Estimates, from a fitted model

Columns: ML-estimated isotropic shear modulus [GPa]; ML-estimated melting temperature [K]; ML-estimated highest optical phonon frequency [cm⁻¹]
Al0.16Sn0.64Co6.32W0.88: 82 1500 300
Yb2.98S0.03O3.97 [Fd-3m]: 62 2600 560
RbPd: 8.0 810 220
AsMg2: 32.7 1500 290
Ba2CaIn2As4: 26.4 1500 240
Er4.37CoMg0.63: 26.2 1100 200
ZnBi8Se7S6: 19.7 1000 280
AlAs0.33Ru0.67 [Pm-3m]: 87 1700 420
ZrBeS [P63/mmc]: 88 2100 530
Pr2DyPO7: 61 2100 980
PtBr2: 8.7 680 250
DyHPt4: 78 1900 550
Mo0.24V0.76: 45.4 2100 290
Ni4Sb6.6Sn5.4: 43.7 960 210
Eu5Ga4: 19.9 1100 170
NdNi4Sb2: 49.5 1500 250
KSn2F5: 12.7 640 470
Ti0.8Zr0.2S2O6: 18.5 740 1200
Zn4N: 38.0 780 430
Zn3Sb1.96Se0.04 [P-3m1]: 17.8 880 190
Sn3Sb4: 21.4 640 150
Ba0.39Sr0.61TiO3: 93 2000 660
Fe0.97Ni0.03: 76 1700 310